{"formula": "FeSeS", "sg": "No. 198", "case": "for T = 300 K", "xc": "ML-r2SCAN", "Λ_median of heat-carrying phonons [nm]": 59}
{"formula": "La3PSe6", "sg": "No. 36", "case": "for T = 300 K", "xc": "ML-r2SCAN+rVV10", "Λ_median of heat-carrying phonons [nm]": 24.7}
{"formula": "V2FeLiO6", "sg": "R3", "case": "at 300 K", "xc": "ML-r2SCAN+U", "Λ_median of heat-carrying phonons [nm]": 29.0}
{"formula": "Zn2Fe2P2PdO11", "sg": "No. 47", "case": "for T = 300 K", "xc": "ML-r2SCAN+U", "Λ_median of heat-carrying phonons [nm]": 46}
{"formula": "Rb3Sc3USe7S", "sg": "R-3", "case": "at 300 K", "xc": "ML-r2SCAN+rVV10", "Λ_median of heat-carrying phonons [nm]": 17.6}
{"formula": "Ga6S7", "sg": "P21/m", "case": "at 300 K", "xc": "ML-r2SCAN", "Λ_median of heat-carrying phonons [nm]": 3.8}
{"formula": "SrScMnFeO6", "sg": "R3", "case": "at 300 K", "xc": "ML-r2SCAN+U", "Λ_median of heat-carrying phonons [nm]": 44}
{"formula": "Cu2TcF8", "sg": "No. 2", "case": "for T = 300 K", "xc": "ML-r2SCAN+U", "Λ_median of heat-carrying phonons [nm]": 7.8}
{"formula": "GaSiTe", "sg": "No. 166", "case": "for T = 300 K", "xc": "ML-r2SCAN+rVV10", "Λ_median of heat-carrying phonons [nm]": 140}
{"formula": "CaNi3(SiO3)4", "sg": "No. 155", "case": "for T = 300 K", "xc": "ML-r2SCAN+U", "Λ_median of heat-carrying phonons [nm]": 30.0}
{"formula": "Al2CrSe4", "sg": "No. 82", "case": "for T = 300 K", "xc": "ML-r2SCAN", "Λ_median of heat-carrying phonons [nm]": 50}
{"formula": "PdSe6Br2", "sg": "P-1", "case": "at 300 K", "xc": "ML-r2SCAN+rVV10", "Λ_median of heat-carrying phonons [nm]": 13.0}
{"formula": "Ca3In2P4", "sg": "Pnnm", "case": "at 300 K", "xc": "ML-r2SCAN+rVV10", "Λ_median of heat-carrying phonons [nm]": 26.4}
{"formula": "rubidium hexachlorohafnate", "sg": "No. 148", "case": "for T = 300 K", "xc": "ML-r2SCAN+rVV10", "Λ_median of heat-carrying phonons [nm]": 5.2}
{"formula": "SrV(PO4)2", "sg": "C2/m", "case": "at 300 K", "xc": "ML-r2SCAN+U", "Λ_median of heat-carrying phonons [nm]": 4.5}
{"formula": "Ca2MnNb2O8", "sg": "No. 15", "case": "for T = 300 K", "xc": "ML-r2SCAN+U", "Λ_median of heat-carrying phonons [nm]": 13.2}